Surrogate-model predictions

{"compound": "beta-Si3N4", "system": "substitutional P on the N sublattice beside substitutional Mg on the Si sublattice", "method": "ML-predicted HSE06", "binding energy (positive if they attract) (Mg_Si(-2) + P_N(0) → Mg_Si–P_N(-2)) [eV]": -0.2}
{"compound": "germanium", "system": "Te on the Ge site next to Zn replacing a Ge atom", "method": "ML-predicted HSE06", "pair binding energy at total charge 0 [eV]": 1.45}
{"compound": "zinc-blende SiGe", "system": "B_Si-Sc_Si complex, an ordered alloy", "method": "ML-predicted HSE06", "binding energy (positive if they attract) (B_Si(-1) + Sc_Si(-1) → B_Si–Sc_Si(-2)) [eV]": -0.18}
{"compound": "InGaZnO4", "space_group": "P2/m", "system": "Ga monovacancy paired with one Se atom in place of a host O atom at nearest-neighbour distance, an ordered alloy", "method": "ML-HSE06", "fixed-charge binding energy for Se_O(0) + v_Ga(-1) → Se_O–v_Ga(-1) [eV]": 3.24}
{"compound": "diamond cubic Si", "space_group": "Fd-3m", "system": "vacancy on the silicon site beside lanthanum in place of one silicon atom", "method": "surrogate HSE06", "binding energy for E_F pinned at mid-gap [eV]": 3.89}
{"compound": "4H-SiC", "system": "one Si atom in place of a host C atom and a single Te atom replacing C side by side", "method": "ML-predicted HSE06", "binding energy of the complex formed via Si_C(0) + Te_C(+2) → Si_C–Te_C(+2) [eV]": -0.02}
{"compound": "α-quartz GeO2", "space_group": "P3121", "system": "Mo at a site normally held by Ge immediately neighbouring substitutional Hf on the Ge site", "method": "estimated HSE06", "fixed-charge binding energy for Hf_Ge(0) + Mo_Ge(+1) → Hf_Ge–Mo_Ge(+1) [eV]": 0.26}
{"compound": "zinc-blende GaP", "system": "O at a site normally held by P directly beside the Co interstitial", "method": "ML-estimated HSE06", "reaction energy gain for O_P(-1) + Co_i(0) → O_P–Co_i(-1) [eV]": 0.99}
{"compound": "wurtzite AlN", "space_group": "P63mc", "system": "Te_N-N_i complex", "method": "surrogate HSE06", "pair binding energy (Te_N(+1) + N_i(-3) → Te_N–N_i(-2)) [eV]": 2.48}
{"compound": "antiferrodistortive SrTiO3", "system": "Sc on the Ti site beside Cd substituting for Ti", "method": "ML-predicted HSE06", "binding energy (positive if they attract) (between neutral defects) [eV]": 0.23}
{"compound": "cubic GaSb", "system": "Zr at a site normally held by Ga immediately neighbouring a vacancy on the Sb sublattice", "method": "ML-HSE06", "pair binding energy at total charge -1 [eV]": 1.05}
{"compound": "monoclinic HfO2", "system": "Ni at a site normally held by Hf and one Li atom in an interstitial position side by side", "method": "estimated HSE06", "binding energy associated with Ni_Hf(-1) + Li_i(+1) → Ni_Hf–Li_i(0) [eV]": 0.97}
{"compound": "ZrSiO4", "space_group": "I41/amd", "system": "one Nb atom in place of a host Zr atom immediately neighbouring Al occupying one Si site", "method": "estimated HSE06", "binding energy (attraction positive) for Al_Si(-1) + Nb_Zr(0) → Al_Si–Nb_Zr(-1) [eV]": 0.14}
{"compound": "theta-Al2O3", "system": "In on the Al sublattice as a nearest neighbour of Sc substituting for Al", "method": "ML-HSE06", "energy lowering upon pairing, In_Al(+1) + Sc_Al(0) → In_Al–Sc_Al(+1) [eV]": 0.08}
{"compound": "C", "space_group": "Fd-3m", "system": "substitutional Sn on the C site immediately neighbouring O at an interstitial site", "method": "ML-HSE06", "binding energy for E_F pinned at mid-gap [eV]": 0.55}
{"compound": "Hf0.5Zr0.5O2 in hafnia's polar orthorhombic form, with Hf and Zr in alternate (001) planes", "system": "Be on Zr's site next to a vacancy of Hf", "method": "ML-estimated HSE06", "complex binding energy, Be_Zr(-2) + v_Hf(-1) → Be_Zr–v_Hf(-3) [eV]": 0.63}
{"compound": "bulk 2H-WSe2", "system": "Be on the W sublattice immediately neighbouring Sc at a site normally held by W", "method": "ML-HSE06", "binding energy of the -1 complex [eV]": 1.01}
{"compound": "wurtzite ZnO", "system": "Cr at an interstitial site with one Ga atom in place of a host Zn atom as its nearest neighbour", "method": "surrogate HSE06", "fixed-charge binding energy for Ga_Zn(+1) + Cr_i(+1) → Ga_Zn–Cr_i(+2) [eV]": -0.55}
{"compound": "monoclinic ZrO2", "system": "interstitial Ni atom directly beside an extra F atom between lattice sites", "method": "ML-estimated HSE06", "binding energy of the complex formed via F_i(0) + Ni_i(+2) → F_i–Ni_i(+2) [eV]": 0.57}
{"compound": "zinc-blende ZnSe", "system": "silver replacing a zinc atom next to aluminum at a zinc site", "method": "ML-predicted HSE06", "binding energy at E_F = mid-gap [eV]": 0.46}
{"compound": "wurtzite GaN", "system": "nearest-neighbor pair of interstitial cobalt and an aluminum atom occupying a gallium site", "method": "surrogate HSE06", "complex binding energy, Al_Ga(0) + Co_i(+3) → Al_Ga–Co_i(+3) [eV]": -0.05}
{"compound": "MgO", "space_group": "Fm-3m", "system": "Ca in place of one Mg atom next to Ni on the Mg site", "method": "estimated HSE06", "reaction energy gain for Ca_Mg(0) + Ni_Mg(+1) → Ca_Mg–Ni_Mg(+1) [eV]": 0.08}
{"compound": "wurtzite BeO", "system": "nearest-neighbour configuration of Y at a site normally held by Be and a single B atom replacing Be", "method": "ML-estimated HSE06", "charge-neutral pair binding energy [eV]": 3.61}
{"compound": "α-quartz SiO2", "system": "As atom occupying an O site next to a Cu_i interstitial", "method": "ML-predicted HSE06", "binding energy (positive if they attract) (Fermi level at the valence band's top) [eV]": -1.67}